These calculated values have been blurred a little, so none is exact

Within approximate HSE06, substitutional F on the C site directly beside Be occupying one Si site in 4H-SiC is found to have an energy of the +1/-1 transition above the valence band top of 1.69 eV. An extra H atom between lattice sites next to one In atom in place of a host Hf atom in monoclinic HfO2 was studied in approximate HSE06, where its +1/0 ionization level above the VBM equals -0.26 eV.